Q: What does ML-r2SCAN shifted to the HSE06 gap give for Mg<sub>2</sub>InSbO<sub>6</sub> (space group R3)?
A: The estimated absorption threshold measured from the band-gap energy is 0.208 eV.

Q: What does ML-r2SCAN shifted to the HSE06 gap give for CsSb(VO<sub>4</sub>)<sub>2</sub> (space group P-3)?
A: The estimated absorption threshold measured from the band-gap energy is 0.123 eV.

Q: What does ML-r2SCAN+rVV10 shifted to the HSE06 gap give for Cs<sub>3</sub>AcSb<sub>2</sub>O<sub>6</sub> (space group P-3m1)?
A: The estimated absorption threshold measured from the band-gap energy is 0.161 eV.

Task: estimate the ML-r2SCAN shifted to the HSE06 gap result for ordered Cs<sub>1.5</sub>Rb<sub>0.5</sub>TiPbO<sub>4</sub> (space group P1).
Answer: estimated absorption threshold measured from the band-gap energy 0.118 eV

Q: What does ML-r2SCAN+rVV10 shifted to the HSE06 gap give for RbAgPuSe<sub>3</sub> (space group Pmn2<sub>1</sub>)?
A: The estimated absorption threshold measured from the band-gap energy is 0.209 eV.

Q: What does ML-r2SCAN shifted to the HSE06 gap + spin-orbit coupling give for monoclinic double perovskite Sr<sub>2</sub>CaMoO<sub>6</sub>?
A: The estimated absorption threshold measured from the band-gap energy is 0.236 eV.

Task: estimate the ML-r2SCAN+rVV10 shifted to the HSE06 gap result for C<sub>16</sub>H<sub>11</sub>BrF<sub>2</sub>O<sub>2</sub> (space group P-1).
Answer: estimated absorption threshold measured from the band-gap energy 0.049 eV

Task: estimate the ML-r2SCAN+rVV10 shifted to the HSE06 gap result for CaMgP<sub>2</sub>S<sub>6</sub> (space group R3).
Answer: estimated absorption threshold measured from the band-gap energy 0.137 eV

Q: What does ML-r2SCAN shifted to the HSE06 gap give for BaCa<sub>2</sub>Zr<sub>2</sub>O<sub>7</sub> (space group Imm2)?
A: The estimated absorption threshold measured from the band-gap energy is 0.477 eV.

Q: What does ML-r2SCAN shifted to the HSE06 gap give for Ba2Zn5F14 (space group C2/c)?
A: The estimated absorption threshold measured from the band-gap energy is 0.911 eV.

Task: estimate the ML-r2SCAN+rVV10 shifted to the HSE06 gap result for KMgPS4 (space group P21/m).
Answer: estimated absorption threshold measured from the band-gap energy 0.482 eV

Q: What does ML-r2SCAN shifted to the HSE06 gap give for NiTi<sub>4</sub>V<sub>7</sub>O<sub>28</sub> (space group R3)?
A: The estimated absorption threshold measured from the band-gap energy is 0.097 eV.

Q: What does ML-r2SCAN shifted to the HSE06 gap give for AlSiO3 (space group P-31m)?
A: The estimated absorption threshold measured from the band-gap energy is 0.262 eV.

Q: What does ML-r2SCAN shifted to the HSE06 gap give for In<sub>2</sub>Ba<sub>2</sub>NpO<sub>6</sub> (space group C2/m)?
A: The estimated absorption threshold measured from the band-gap energy is 0.287 eV.

Q: What does ML-r2SCAN shifted to the HSE06 gap give for Li<sub>2</sub>ScNpO<sub>6</sub> (space group R3)?
A: The estimated absorption threshold measured from the band-gap energy is 0.129 eV.

Q: What does ML-r2SCAN+rVV10 shifted to the HSE06 gap give for Sb2SO6 (space group P21212)?
A: The estimated absorption threshold measured from the band-gap energy is 0.141 eV.

Task: estimate the ML-r2SCAN+rVV10 shifted to the HSE06 gap result for NaNp<sub>2</sub>Cu<sub>3</sub>Ge<sub>2</sub>Se<sub>8</sub> (space group C2/m).
Answer: estimated absorption threshold measured from the band-gap energy 0.183 eV

Task: estimate the ML-r2SCAN+rVV10 shifted to the HSE06 gap result for Li<sub>2</sub>CaF<sub>4</sub> (space group I422).
Answer: estimated absorption threshold measured from the band-gap energy 0.131 eV

Q: What does ML-r2SCAN+U+rVV10 shifted to the HSE06 gap give for CsMgVBr<sub>6</sub> (space group C2)?
A: The estimated absorption threshold measured from the band-gap energy is 0.080 eV.

Task: estimate the ML-r2SCAN shifted to the HSE06 gap result for Sn<sub>2</sub>(BF<sub>4</sub>)F<sub>3</sub> (space group Pnma).
Answer: estimated absorption threshold measured from the band-gap energy 0.113 eV

Q: What does ML-r2SCAN shifted to the HSE06 gap + spin-orbit coupling give for BPOS2 (space group P4/nmm)?
A: The estimated absorption threshold measured from the band-gap energy is 0.203 eV.

Task: estimate the ML-r2SCAN shifted to the HSE06 gap result for K<sub>5</sub>LuW<sub>4</sub>O<sub>16</sub> (space group I4<sub>1</sub>/a).
Answer: estimated absorption threshold measured from the band-gap energy 0.099 eV

Q: What does ML-r2SCAN+U shifted to the HSE06 gap give for KFe<sub>3</sub>O<sub>8</sub> (space group C2/m)?
A: The estimated absorption threshold measured from the band-gap energy is 0.152 eV.

Task: estimate the ML-r2SCAN shifted to the HSE06 gap result for Li6NdYSe3S3 (space group R-3) (remark: 4f levels left out).
Answer: estimated absorption threshold measured from the band-gap energy 0.508 eV

Task: estimate the ML-r2SCAN shifted to the HSE06 gap + spin-orbit coupling result for Sr12La6In3Si3As13 (space group C2221).
Answer: estimated absorption threshold measured from the band-gap energy 0.160 eV

Task: estimate the ML-r2SCAN shifted to the HSE06 gap result for Bi<sub>2</sub>AsBrO<sub>3</sub>F<sub>2</sub> (space group C2).
Answer: estimated absorption threshold measured from the band-gap energy 0.296 eV

Task: estimate the ML-r2SCAN+U shifted to the HSE06 gap result for K<sub>4</sub>Ca<sub>3</sub>F<sub>12</sub> (space group C2/m).
Answer: estimated absorption threshold measured from the band-gap energy 0.042 eV

Q: What does ML-r2SCAN+rVV10 shifted to the HSE06 gap give for KCuSiS<sub>3</sub> (space group C2/m)?
A: The estimated absorption threshold measured from the band-gap energy is 0.349 eV.

Task: estimate the ML-r2SCAN+U shifted to the HSE06 gap result for CoIn(AlO<sub>3</sub>)<sub>2</sub> (space group P-1).
Answer: estimated absorption threshold measured from the band-gap energy 0.092 eV

Q: What does ML-r2SCAN+U shifted to the HSE06 gap give for CoTiCr<sub>4</sub>O<sub>12</sub> (space group P2<sub>1</sub>2<sub>1</sub>2)?
A: The estimated absorption threshold measured from the band-gap energy is 0.085 eV.

Task: estimate the ML-r2SCAN+rVV10 shifted to the HSE06 gap result for ordered Cs<sub>0.5</sub>K<sub>1.5</sub>CaZnSb<sub>2</sub> (space group C2/m).
Answer: estimated absorption threshold measured from the band-gap energy 0.269 eV

Q: What does ML-r2SCAN+U shifted to the HSE06 gap give for Mn<sub>13</sub>Sc<sub>4</sub>Sb<sub>2</sub>Si<sub>2</sub>O<sub>28</sub> (space group C2/m)?
A: The estimated absorption threshold measured from the band-gap energy is 0.941 eV.